Rough figures, taken from calculations and perturbed at random

HZO in Pc, Ga–Sr defect pair (Ga_Hf–Sr_Hf), an ordered alloy by approximate hybrid DFT (HSE06) (remark: the host may rearrange around Ga_Hf–Sr_Hf(0)) -> pairing energy (neutral defects, isolated defects minus complex) 1.65 eV
baddeleyite-type hafnium oxide, C–F defect pair (C_O–F_i) by approximate hybrid DFT (HSE06) (remark: C_O–F_i(+4) can rearrange into a lower defect; C_O–F_i can rearrange into a lower defect; F_i can rearrange into a lower defect) -> pairing energy ((C_O–F_i)[4+] formed from C_O[5+] + F_i[-], isolated defects minus complex) 3.02 eV
silicon, Al–Sb defect pair (Al_Si–Sb_Si) by approximate hybrid DFT (HSE06) -> pairing energy (n-type limit, EF = Ec, isolated defects minus complex) 0.41 eV
yttrium fluoride in Pnma, migration of the Sb interstitial, orthorhombic, -1 charge state by approximate hybrid DFT (HSE06) (remark: The r2SCAN search in 64 sites also met a path whose top is at only about 0.5 eV; The lowest form's or the saddle's largest moves, in the smaller cell and then in HSE06, add up to over 0.8 Å, so HSE06's value is less sure) -> 2D migration barrier in the (0 1 0) plane 0.05 eV
wurtzite ZnO in P63mc, Ag on Zn's site next to Na on Zn's site by approximate hybrid DFT (HSE06) (remark: a level of Na_Zn may be missing) -> pairing energy ((Ag_Zn–Na_Zn)[2-] formed from Ag_Zn[-] + Na_Zn[-], isolated defects minus complex) -0.75 eV
zinc-blende ZnS, Al–Cl defect pair (Al_Zn–Cl_S) by approximate hybrid DFT (HSE06) (remark: the host may rearrange around Al_Zn–Cl_S(0)) -> pairing energy ((Al_Zn–Cl_S)[0] formed from Al_Zn[+] + Cl_S[+] + 2 e⁻, isolated defects minus complex) 0.8 eV
zinc-blende SiGe in F-43m, As–P defect pair (As_Si–P_Ge), an ordered alloy by approximate hybrid DFT (HSE06) (remark: As_Si–P_Ge can rearrange into a lower defect) -> pairing energy ((As_Si–P_Ge)[+] formed from As_Si[+] + P_Ge[+] + e⁻, isolated defects minus complex) 0.31 eV
aluminum nitride, Fe-on-Al substitution by approximate hybrid DFT (HSE06) -> (0/-) charge transition level above the VBM 3.56 eV
alpha-quartz silica in P3221, Ge–Cu defect pair (Ge_Si–Cu_i) by approximate hybrid DFT (HSE06) -> pairing energy ((Ge_Si–Cu_i)[2+] formed from Ge_Si[0] + Cu_i[2+], isolated defects minus complex) 0.31 eV
lanthanum oxide in P-3m1, migration of the Fe interstitial, hexagonal, +3 charge state, unpaired electrons: 5 by approximate DFT (r2SCAN) (remark: The lowest form's or the saddle's largest moves, in the smaller cell and then in HSE06, add up to over 0.8 Å, so HSE06's value is less sure) -> 2D migration barrier in the (0 0 1) plane 0.87 eV
GaP in F-43m, In migration by the interstitial mechanism, zinc-blende, charge +1 by approximate DFT (r2SCAN) -> energy barrier for three-dimensional migration 1.3 eV
gallium nitride, migration of the K interstitial, +1 charge state by approximate DFT (r2SCAN) -> 2D migration barrier in the (0 0 1) plane 0.71 eV
zinc-blende silicon carbide, N–vacancy defect pair (N_C–Va_Si) by approximate hybrid DFT (HSE06) -> (+/0) charge transition level above the VBM 0.56 eV
alpha-Al2O3 in R-3c, Cl on O's site next to Y on Al's site by approximate hybrid DFT (HSE06) (remark: the host may rearrange around Cl_O–Y_Al(-1)) -> (+/-) charge transition level above the VBM 7.65 eV
m-zirconia, Ca–Ga defect pair (Ca_Zr–Ga_Zr) by approximate hybrid DFT (HSE06) -> pairing energy (EF = Ev + Eg/2, isolated defects minus complex) -0.06 eV
bixbyite scandium oxide, F–Mg defect pair (F_O–Mg_Sc) by approximate hybrid DFT (HSE06) -> (+/0) charge transition level above the VBM 0.65 eV
cadmium telluride, In–P defect pair (In_Cd–P_Te) by approximate hybrid DFT (HSE06) -> pairing energy (n-type limit, EF = Ec, isolated defects minus complex) 0.68 eV
bixbyite indium oxide in Ia-3, Ti–O defect pair (Ti_In–O_i) by approximate hybrid DFT (HSE06) -> pairing energy ((Ti_In–O_i)[2+] formed from Ti_In[+] + O_i[+], isolated defects minus complex) 0.3 eV
hexagonal boron nitride, Al–Si defect pair (Al_B–Si_B) by approximate hybrid DFT (HSE06) -> (+/0) charge transition level above the VBM 2.99 eV
diamond (carbon), Si–vacancy defect pair (Si_C–Va_C) by approximate hybrid DFT (HSE06) -> pairing energy (EF = Ev + Eg/2, isolated defects minus complex) 6.31 eV
quartz-type germanium dioxide, Si–vacancy defect pair (Si_Ge–Va_Ge) by approximate hybrid DFT (HSE06) (remark: Si_Ge–v_Ge(-4) may not be converged; Si_Ge–v_Ge can rearrange into a lower defect; v_Ge(-4) may not be converged; v_Ge can rearrange into a lower defect) -> pairing energy ((Si_Ge–Va_Ge)[4-] formed from Si_Ge[0] + Va_Ge[4-], isolated defects minus complex) -0.34 eV
gallium antimonide, Ga-vacancy-assisted migration of Ga-site Mg, -4 charge state by approximate DFT (r2SCAN) (remark: The guest and the vacancy have formal charges of one sign, so they may repel, and be kept together only by the definition; In r2SCAN a form with the empty site further from the guest, or the host further rearranged, lies up to 0.1 eV below the lowest compact form; The r2SCAN search in 128 sites also met a path whose top is at only about 1.6 eV) -> energy barrier for three-dimensional migration 1.74 eV
zinc-blende GaAs in F-43m, Ga on As's site next to a vacancy of As by approximate hybrid DFT (HSE06) (remark: Ga_As–v_As can rearrange into a lower defect; v_As can rearrange into a lower defect) -> pairing energy ((Ga_As–Va_As)[-] formed from Ga_As[2-] + Va_As[+], isolated defects minus complex) 0.98 eV
ZnSe in F-43m, In migration by the interstitial mechanism, zinc-blende, charge +1 by approximate hybrid DFT (HSE06) -> energy barrier for three-dimensional migration 0.52 eV
anatase titanium dioxide, N–H defect pair (N_O–H_i) by approximate hybrid DFT (HSE06) (remark: the host may rearrange around N_O–H_i(+8); N_O–H_i(+8) may not be converged; the host may rearrange around N_O(+7); N_O(+7) may not be converged) -> pairing energy ((N_O–H_i)[8+] formed from N_O[7+] + H_i[+], isolated defects minus complex) -0.16 eV
cubic yttrium oxide, Al–Ge defect pair (Al_Y–Ge_Y) by approximate hybrid DFT (HSE06) (remark: the host may rearrange around Al_Y–Ge_Y(+3)) -> (3+/2+) charge transition level below the CBM 4.76 eV
HfSiO4 in I41/amd, Cu migration by the interstitial mechanism, zircon-type, charge +2, unpaired electrons: 1 by approximate DFT (r2SCAN) -> energy barrier for migration along [0 0 1] 0.89 eV
magnesium oxide, Ti–vacancy defect pair (Ti_Mg–Va_O) by approximate hybrid DFT (HSE06) (remark: Ti_Mg–v_O(+4) may not be converged) -> pairing energy (p-type limit, EF = Ev, isolated defects minus complex) -1.68 eV
IGZO in P2/m, Ga–W defect pair (Ga_Zn–W_In), an ordered alloy by approximate hybrid DFT (HSE06) (remark: Ga_Zn–W_In(+4) may not be converged) -> (4+/3+) charge transition level above the VBM 1.6 eV
sinoite (disilicon dinitride oxide), B–C defect pair (B_Si–C_N) by approximate hybrid DFT (HSE06) (remark: B_Si–C_N can rearrange into a lower defect) -> pairing energy ((B_Si–C_N)[-] formed from B_Si[-] + C_N[0], isolated defects minus complex) 0.34 eV
monoclinic gallium oxide, F–Sn defect pair (F_O–Sn_Ga) by approximate hybrid DFT (HSE06) -> pairing energy (n-type limit, EF = Ec, isolated defects minus complex) 0.37 eV
indium phosphide, migration of the N interstitial, neutral, unpaired electrons: 1 by approximate DFT (r2SCAN) (remark: In r2SCAN, at the highest saddle, a mostly filled level lies 0.20 eV above the host's conduction edge, so with that method's gap the defect may not hold this charge there) -> energy barrier for three-dimensional migration 1.29 eV